formula  symmetry  case  theory  remark  result
YAl5Ir2Pd5  P-6m2  -  ML-r²SCAN  -  g(EF) 0.38 per eV per atom
EuMg8Cd4As6  C2/m, monoclinic  -  ML-r²SCAN  -  R at the reflectance dip 35 %
V2CoPd  P4/mmm, tetragonal  -  ML-r²SCAN  -  lowest plasmon excitation energy 12 eV
Sn2B2O5  P1  -  ML-r2SCAN shifted to the HSE06 gap  -  direct absorption coefficient at 589 nm 0 per μm
a-Si82Ba18 (2.745 g/cm3)  -  -  ML-r2SCAN+rVV10  a learned potential made the glass; the potential biases the coordination  average CN 4
Nb3PdGa3Si2  P-62m  -  ML-r²SCAN  -  Debye temp. 381 K
lithium aluminium chloride (LiAlCl4)  I-4, tetragonal  -  ML-r2SCAN+rVV10 and r2SCAN  -  longitudinal d_max 7 pC/N
double perovskite strontium yttrium tantalate  -  -  ML-r²SCAN  -  atomic volume 14 Å³/atom
Y2MoO5  I4/m, tetragonal  -  ML-r2SCAN+U  -  predicted volumetric deformation potential of the energy gap 0.8 eV
MnFe5In6  Cmmm  -  ML-r²SCAN  -  degree of transport spin polarisation 44 %
Sc2NaPO4  C2/c, monoclinic  -  ML-r2SCAN+rVV10  -  cohesive energy 6.0 eV atom⁻¹
Sr2SnSe4  P21/c  at 300 K  ML-r2SCAN+rVV10  -  κL along c 0.6 W/(m·K)